Values estimated by a neural network for real and hypothetical materials (not simulated directly).

| formula | space group | system | method | result |
|---|---|---|---|---|
| cubic GaV₃H₃(211) slab | Pm3̄n, #223 | - | ML-RPBE | RPBE-calculated hydrogen adsorption energy ΔE_H* -0.1 eV |
| Zr6Sc2ZnAu18 | P4/mmm | (001) surface | ML-RPBE | RPBE-calculated chlorine adsorption energy ΔE_Cl* -1.0 eV |
| trigonal Hf₃NaTe₆(011̄3) slab | P3̄m1, #164 | - | ML-RPBE | ΔE_ads(CO) at the RPBE level -0.8 eV |
| monoclinic AuZnTiSiTeSe₂S(100) slab | P2₁, #4 | - | an ML model of the study of adsorption in HSE06+D4 (starting from r2SCAN's structures) | E_ads(H) from HSE06+D4 0.3 eV |
| Pt4GaSn | P4/mmm | (001) surface | ML-r2SCAN | r2SCAN-calculated hydrogen adsorption energy ΔE_H -0.5 eV |
| orthorhombic RuTi₂O₆(001) slab | Pmma, #51 | - | ML-RPBE | RPBE-calculated chlorine adsorption energy ΔE_Cl* 0.9 eV |
| NiIr7 | Fm-3m | (111) surface | ML-RPBE | RPBE-calculated oxygen adsorption energy ΔE_O* 0.6 eV |
| trigonal TiWSi(21̄1̄1) slab | P3₂12, #153 | - | ML-RPBE | RPBE-calculated carbon adsorption energy ΔE_C* 1.0 eV |